Learned estimates of DFT results for possibly hypothetical materials

Q: What does ML-r²SCAN on a learned potential's paths give for O vacancy (V_O) diffusion in C20H32CdN4O6S2 in No. 2 (ion charge: -2, path: the easiest)?
A: The migration barrier is 1.1 eV.

Q: What does ML-r²SCAN on a learned potential's paths give for O migration by the vacancy mechanism in CuIn2SnO6 in R3 (charge: -2, path: the easiest)?
A: The migration barrier is 0.9 eV.

Task: estimate the ML-r²SCAN on a learned potential's paths result for Se vacancy (V_Se) diffusion in ZnGa2Se4 in No. 227 (ion charge: -2, path: the easiest).
Answer: migration barrier 1.0 eV

Task: estimate the ML-HSE06 on a learned potential's paths result for La vacancy (V_La) diffusion in La5Ge3B2P15 in No. 2 (ion charge: 3, path: the easiest).
Answer: migration barrier 1.9 eV

Q: What does ML-HSE06 on a learned potential's paths give for O vacancy (V_O) diffusion in K2UO4 in No. 139 (ion charge: -2, path: the easiest)?
A: The migration barrier is 0.6 eV.

Task: estimate the ML-r²SCAN on a learned potential's paths result for Rh hopping between interstitial positions in RhIrSb2S2 in No. 4 (ion charge: 1, path: the easiest).
Answer: migration barrier 1.4 eV

Q: What does ML-HSE06 on a learned potential's paths give for Se hopping between interstitial positions in CaLu2HfSe6 in No. 63 (path: the easiest)?
A: The migration barrier is 0.6 eV.

Q: What does ML-r²SCAN on a learned potential's paths give for Co vacancy (V_Co) diffusion in MnCo2Ge2 in No. 164 (path: the easiest)?
A: The migration barrier is 1.4 eV.

Q: What does ML-r²SCAN on a learned potential's paths give for Fe migration by the interstitial mechanism in AgCuFe2Se4 in I-4 (charge: 1, path: the easiest)?
A: The migration barrier is 0.7 eV.

Task: estimate the ML-r²SCAN+U on a learned potential's paths result for Mn vacancy (V_Mn) diffusion in Mn(NbO)2(PO4)2 in No. 43 (ion charge: 2, path: the easiest).
Answer: migration barrier 1.7 eV

Q: What does ML-r²SCAN on a learned potential's paths give for Mg migration by the interstitial mechanism in Mg2Si2AsP3 in C2 (charge: 2, path: the easiest)?
A: The migration barrier is 0.4 eV.

Task: estimate the ML-HSE06 on a learned potential's paths result for Zn migration by the vacancy mechanism in ZnSiO3 in P-1 (charge: 2, path: the easiest).
Answer: migration barrier 0.8 eV

Q: What does ML-HSE06 on a learned potential's paths give for O vacancy (V_O) diffusion in SnTa4O11 in No. 182 (ion charge: -2, path: the easiest)?
A: The migration barrier is 0.8 eV.

Task: estimate the ML-HSE06 on a learned potential's paths result for Cr hopping between interstitial positions in CrTiTaO6 in No. 102 (ion charge: 1, path: the easiest).
Answer: migration barrier 1.7 eV

Q: What does ML-r²SCAN on a learned potential's paths give for N migration by the vacancy mechanism in U2AsN2 in P-3m1 (path: the easiest)?
A: The migration barrier is 1.5 eV.

Q: What does ML-HSE06 on a learned potential's paths give for Rb vacancy (Vac_Rb) diffusion in Rb3YbV2O8 in No. 164 (ion charge: 2, path: the easiest)?
A: The migration barrier is 0.7 eV.

Task: estimate the ML-r²SCAN on a learned potential's paths result for Ba vacancy (V_Ba) diffusion in BaTiO3 in No. 221 (ion charge: 2, path: the easiest).
Answer: migration barrier 4.6 eV

Q: What does ML-HSE06 on a learned potential's paths give for S vacancy (V_S) diffusion in Ni4SeS3 in No. 215 (ion charge: -2, path: the easiest)?
A: The migration barrier is 1.4 eV.

Task: estimate the ML-r²SCAN on a learned potential's paths result for O migration by the vacancy mechanism in CsNaMoO4 in F-43m (charge: -2, path: the easiest).
Answer: migration barrier 0.5 eV

Q: What does ML-HSE06 on a learned potential's paths give for Mg hopping between interstitial positions in MgAl2O4 in No. 76 (ion charge: 2, path: the easiest)?
A: The migration barrier is 0.6 eV.

Task: estimate the ML-r²SCAN+U on a learned potential's paths result for F migration by the vacancy mechanism in F2Mo3O8 in P63mc (charge: 2, path: the easiest).
Answer: migration barrier 1.2 eV

Task: estimate the ML-r²SCAN on a learned potential's paths result for Te migration by the vacancy mechanism in SiTeS4 in P-1 (charge: 2, path: the easiest).
Answer: migration barrier 0.9 eV

Task: estimate the ML-r²SCAN+U on a learned potential's paths result for F hopping between interstitial positions in CdZnCo2F8 in No. 65 (ion charge: -1, path: the easiest).
Answer: migration barrier 0.2 eV

Task: estimate the ML-r²SCAN on a learned potential's paths result for Sc hopping between interstitial positions in Sc3MgSi in No. 63 (path: the easiest).
Answer: migration barrier 0.4 eV

Task: estimate the ML-HSE06 on a learned potential's paths result for Ge migration by the vacancy mechanism in CoGe2S4 in C2 (charge: 1, path: the easiest).
Answer: migration barrier 0.9 eV

Task: estimate the ML-r²SCAN on a learned potential's paths result for Sr hopping between interstitial positions in SrZrO3 in No. 221 (ion charge: 2, path: the easiest).
Answer: migration barrier 1.1 eV

Task: estimate the ML-r²SCAN on a learned potential's paths result for Ga hopping between interstitial positions in HfMnGa5 in No. 123 (path: the easiest).
Answer: migration barrier 0.4 eV

Task: estimate the ML-r²SCAN on a learned potential's paths result for Sn vacancy (Vac_Sn) diffusion in BaSnV2O8 in No. 12 (ion charge: 1, path: the easiest).
Answer: migration barrier 2.0 eV

Task: estimate the ML-r²SCAN on a learned potential's paths result for Os hopping between interstitial positions in Ba3NaOs2PbO11 in No. 194 (path: the easiest).
Answer: migration barrier 1.3 eV

Task: estimate the ML-r²SCAN on a learned potential's paths result for B hopping between interstitial positions in BaSc4B18 in No. 8 (path: the easiest).
Answer: migration barrier 0.9 eV

Q: What does ML-r²SCAN on a learned potential's paths give for Ru hopping between interstitial positions in fcc Ru (path: the easiest)?
A: The migration barrier is 0.5 eV.

Task: estimate the ML-r²SCAN+U on a learned potential's paths result for O hopping between interstitial positions in PdNiO2 in No. 166 (path: the easiest).
Answer: migration barrier 1.1 eV